Task: estimate the ML-r2SCAN and r2SCAN+rVV10 result for Na<sub>3</sub>Y<sub>3</sub>TeS<sub>8</sub> (R-3m, #166).
Answer: ε<sub>s</sub> 16.9

Task: estimate the ML-DFT-r2SCAN result for GaAu<sub>3</sub>F<sub>12</sub> (R-3c, #167).
Answer: ε<sub>s</sub> 4.56

Q: What does ML-DFT-r2SCAN give for BaHgNF (R3m, #160)?
A: The ε<sub>s</sub> is 9.7.

Q: What does ML-DFT-r2SCAN give for Li<sub>4</sub>MgZr<sub>3</sub>N<sub>6</sub> (P3, #143)?
A: The ε<sub>s</sub> is 34.9.

Task: estimate the ML-DFT-r2SCAN result for Wadsley–Roth Nb<sub>9</sub>VO<sub>25</sub>.
Answer: ε<sub>s</sub> 57.2

Task: estimate the ML-r2SCANh result for CuScS<sub>2</sub> (Pnma, #62).
Answer: ε<sub>s</sub> 15.9

Task: estimate the ML-r2SCAN and r2SCAN+rVV10 result for orthorhombic AgGaS<sub>2</sub>.
Answer: ε<sub>s</sub> 8.8

Task: estimate the ML-DFT-r2SCAN result for CuSn<sub>2</sub>O<sub>5</sub> (Cmm2, #35).
Answer: ε<sub>s</sub> 12.9

Q: What does ML-r2SCAN and HSE06 give for MgBeGeO<sub>4</sub> (Pnn2, #34)?
A: The ε<sub>s</sub> is 8.6.

Task: estimate the ML-PBEsol+U result for Li<sub>8</sub>TeRu<sub>4</sub>W<sub>3</sub>O<sub>24</sub> (Pnn2, #34).
Answer: ε<sub>s</sub> 33.2

Q: What does ML-r2SCAN+U and HSE06 give for Pb<sub>2</sub>CrNbO<sub>6</sub> (P2<sub>1</sub>/c, #14)?
A: The ε<sub>s</sub> is 91.

Task: estimate the ML-r2SCAN and r2SCAN+rVV10 result for MgSc<sub>2</sub>Se<sub>4</sub> (Cmcm, #63).
Answer: ε<sub>s</sub> 25.1

Task: estimate the ML-DFT-r2SCAN result for HfGeO<sub>4</sub> (I4<sub>1</sub>/amd, #141).
Answer: ε<sub>s</sub> 13.4

Task: estimate the ML-DFT-r2SCAN result for Rb<sub>2</sub>KAl<sub>3</sub>F<sub>12</sub> (R-3m, #166).
Answer: ε<sub>s</sub> 6.8

Q: What does ML-DFT-r2SCAN give for double perovskite Sr<sub>2</sub>DyTaO<sub>6</sub>?
A: The ε<sub>s</sub> is 27.6.

Q: What does ML-r2SCAN+rVV10 give for Ba25Cd7Se8S24 (R3m)?
A: The ε<sub>s</sub> is 12.0.